Crystal	Symmetry	Method	Plasma energy [eV]
Li6Ti8Zn3In4	No. 129	ML-r²SCAN	2.1
Ta3Ti8Nb6S30	No. 84	ML-r²SCAN+rVV10	1.3